Estimated by a model fitted to DFT

| crystal | functional | work of separation per unit area [J/m^2] |
|---|---|---|
| Pnma NiGe(001) on P4/mmm TiAl(110) | ML-r²SCAN+rVV10 | 2.8 |